README: all listed values are machine-learned estimates of what the stated method would give and should not be cited as calculations or measurements. Some random noise has been added.

The binding energy (cost of moving the two defects far apart, all species neutral) for the nearest-neighbour configuration of the Ga-on-Si substitution and one F atom in an interstitial position in SiGe (F-43m), according to ML-predicted HSE06, is about 1.2 eV.
Modelling a single Zr atom replacing Ge immediately neighbouring a substitutional Ca atom in germanium with ML-predicted HSE06, one finds that the neutral-state binding energy is 2.50 eV.
We consider the Sb_Ge substitutional defect as a nearest neighbour of the Bi_Ge substitutional defect in GeO2 (P3121), for which the ML-predicted HSE06 neutral-state binding energy is about 1.4 eV.
ML-predicted r2SCAN predicts the relaxed work of separation (cost per unit area of detaching the film, with the impurity on the more favourable face) for the Ag(111)-on-Pd2Si(11-21) (Fe2P structure) interface carrying C at 7.5 atoms per nm² (remark: not checked against measurements) to be 1.26 J/m².
